Estimates, from a fitted model

For each compound: ML-estimated enthalpy of formation from the elements [eV/atom]; ML-estimated bulk modulus [GPa]
Fddd K2SeS4 = -0.70, 16
Os2FeSi = -0.20, 300
B0.8444Ge3.3776C = 0.13, 120
Ta3.6Sn0.4 = -0.09, 190
BOF (boron oxyfluoride) (P2_1/c) = -2.8, 17
LiYCl4 = -2.4, 29
P6_3/m In9Te14 = -0.45, 22
GdIr = -0.70, 120